Estimates, from a fitted model

# ML-estimated forbidden gap [eV]; ML-estimated static dielectric constant; ML-estimated characteristic Debye temperature [kelvin]; ML-estimated thermal conductivity [W/(m K)]; ML-estimated bulk modulus [gigapascals]
Lu0.72Dy0.28VO4 3.64, 10.9, 406, 6.3, 139
RbNiP3S9 2.15, 7.6, 212, 1.60, 17.7
BaGa2Se2S2 3.51, 9.3, 228, 1.41, 34.5
Rb0.7K0.3Br 6.89, 4.88, 142, 1.81, 14.3
Ga0.33Te0.22PbSe0.35S0.1 (Fm-3m, No. 225) 0.44, 38.2, 138, 0.498, 41.0
K2MnSi2Se6 2.35, 8.8, 185, 1.06, 22.6
Rb2BaS2 (Ibam, No. 72) 3.62, 8.9, 177, 1.32, 23.5
TlCdCO3F 4.28, 17.7, 231, 1.07, 54
LuHS 2.70, 15.8, 352, 5.6, 98
Cr(IO)2 1.21, 8.3, 202, 2.30, 33.2
Ga4GeS7 3.22, 10.7, 293, 1.75, 39.5
Gd2ZnSe4 2.00, 14.2, 219, 1.58, 58
Cs4HgSe3.8Te0.2HO0.5 (P21/c, No. 14) 1.72, 8.8, 114, 0.325, 15.1
Mo0.9Nb0.1S2 1.65, 13.1, 316, 33.3, 57
KRb6Hf3Bi4F31 5.01, 13.5, 241, 0.71, 36.5
In0.13Al0.64Ru0.05Ga0.23N0.95 3.40, 10.5, 689, 10.4, 183
K4Zn2CoSi4S13 2.78, 7.5, 272, 1.43, 31.0
NaInS0.4Se1.6 2.63, 15.9, 230, 1.08, 40.3
PrCu0.25Ni0.75O2 1.34, 21.2, 371, 2.23, 134
PtCCl2S 2.17, 4.73, 141, 2.43, 14.2
Nd1.6Bi0.4S3 1.62, 29.5, 272, 0.81, 73
Ba2PdAg2(SeO)2 1.18, 18.7, 206, 1.13, 59
Cs2Cu3F8 3.30, 6.2, 234, 1.30, 28.5
I-42m SrAg2GeS3.96Te0.04 1.79, 12.0, 217, 0.60, 48.3